a-Si0.84K0.16O1.76 by ML-r2SCAN with HSE06's shift (remark: a learned potential made the glass; this method failed a lab check) → estimated Tauc gap energy ET 6.9 eV
a-Si0.34Al0.29Mg0.23Hf0.14O1.62 by ML-r2SCAN with HSE06's shift (remark: a learned potential made the glass; this method failed a lab check) → estimated Tauc gap energy ET 6.1 eV